Formula & Space group & Method & Total (electronic + ionic) dielectric constant \\
\hline
C15H11NOS2 & P-1, #2 & ML-r²SCAN, with HSE06's ε∞ & 4.14 \\